ML-HSE06+SOC gives InAs₀.₇₅P₀.₂₅/In₀.₅Al₀.₅As on a (001) InAs substrate (remark: this method failed a lab check) a conduction band offset ΔEc (positive if lower in InAs₀.₇₅P₀.₂₅) of 0.51 eV.
ML-HSE06+SOC predicts that ZnSe₀.₂₅Te₀.₇₅/Hg₀.₁₂₅Zn₀.₈₇₅Se₀.₁₈₇₅Te₀.₈₁₂₅ on a (001) ZnTe substrate (remark: this method failed a lab check) has a conduction band offset ΔEc (positive if lower in ZnSe₀.₂₅Te₀.₇₅) of -0.17 eV.
ML-HSE06+SOC predicts that GaAs₀.₅Sb₀.₅/In₀.₂₅Al₀.₆₈₇₅Ga₀.₀₆₂₅As₀.₈₇₅P₀.₁₂₅ on a (001) InP substrate (remark: this method failed a lab check) has a conduction band offset ΔEc (positive if lower in GaAs₀.₅Sb₀.₅) of 0.28 eV.
ML-HSE06+SOC predicts that AlAs₀.₆₈₇₅Sb₀.₃₁₂₅/InP on a (001) GaAs substrate (remark: this method failed a lab check) has a conduction band offset ΔEc (positive if lower in AlAs₀.₆₈₇₅Sb₀.₃₁₂₅) of -0.25 eV.